Estimates from a network trained on simulations for known or invented materials (not calculations):

[ML-HSE] orthorhombic GdLuScH3O3 [Imm2]: optical dielectric constant = 4.43
[ML-HSE] NiAl2S4 [P-3m1]: optical dielectric constant = 5.29
[ML-HSE06, on the structure from r2SCAN+rVV10] monoclinic AgPbSbSe3 [P2_1/c]: electronic contribution to the relative permittivity at the HSE06 level = 13.7
[ML-r²SCAN] orthorhombic Sr3B2N4 [Cmce]: electronic part of the relative permittivity at the r²SCAN level = 4.01
[ML-r2SCAN and HSE06] monoclinic ZnS2O7 [Cm]: optical dielectric constant = 2.39
[ML-r²SCAN] tetragonal HfSnO4 [I-4m2]: optical dielectric constant = 3.78
[ML-r²SCAN] tetragonal Zn3As2 [P4_2/nmc]: electronic part of the relative permittivity at the r²SCAN level = 14.5
[ML-r2SCAN+U and HSE06] Nd4V5Si4O22 [P-1]: optical dielectric constant = 4.73
[ML-r²SCAN] C3H5LiO2 [P21/c]: optical dielectric constant = 2.24
[ML-r2SCAN+rVV10 and PBEsol] LaTlInGaSe5 [P21]: optical dielectric constant = 8.1
[ML-r2SCAN+U+rVV10 and HSE06] monoclinic NiSn2(BO3)2 [C2/m]: optical dielectric constant = 4.38
[ML-HSE] triclinic Sr6Mg4SnAs5N3 [P1]: optical dielectric constant = 7.32